These calculated values have been blurred a little, so none is exact.

Density functional theory with approximate r²SCAN puts the (0/-2) thermodynamic transition level above the valence band edge for a Ca dopant on an Y site complexed with a Ca dopant on an Y site in cubic Y2O3 (Ia-3) at 0.09 eV.
In approximate r²SCAN, the max. E_TS over solute jumps associated with V(Sc)-mediated Y(Sc) diffusion in bixbyite Sc2O3 (Ia-3, q=-3) is 3.16 eV.
The table lists the approximate r²SCAN E(solute at interface) − E(solute in bulk Si0.75Ge0.25) for the fluorine interstitial defect at the interface formed by Si0.75Ge0.25 on the (001) face of silicon (1.69·10¹⁴ at./cm²) (remark: the alloy is an ordered stand-in) as -0.05 eV.
The E_m along [0 0 1] obtained with approximate HSE for Na diffusing interstitially in α-quartz SiO2 (P3221, q=+1) is 0.40 eV.
For the GeTe(100) [Fm-3m]/PbF4(001) [I4/mmm] interface, we find the approximate r2SCAN+rVV10 with HSE06 band edges VBO (GeTe relative to PbF4) to be 3.5 eV.
The approximate r²SCAN data give the dopant energy in bulk AlAs relative to bulk GaAs for the AlAs/GaAs(001) heterojunction with an interfacial Se_As defect (1.56·10¹⁴ at./cm²) as about -0.2 eV.
Entry for C migration by the interstitial mechanism in NiSi (Pnma, orthorhombic): approximate r²SCAN E_m along [1 0 0] = 1.06 eV.
For germanium incorporated on aluminum, gallium or indium sites at the interface between In0.5Al0.5As and the In0.5Ga0.5As(001) substrate (0.72·10¹⁴ at./cm²), we find the approximate r²SCAN E(solute at interface) − E(solute in bulk In0.5Ga0.5As) to be 0.03 eV.
Estimated CBO (GaAs relative to In0.125Al0.875P) for the InxAl1−xP (x = 0.125)–GaAs heterointerface, coherently strained to (001)-oriented GaAs (approximate HSE06 with spin–orbit coupling): 0.2 eV.
For a F dopant on an O site complexed with a Sn dopant on a Hf site in baddeleyite-type HfO2, we find the approximate r²SCAN (+1/-1) thermodynamic transition level above the valence band edge to be 3.73 eV.
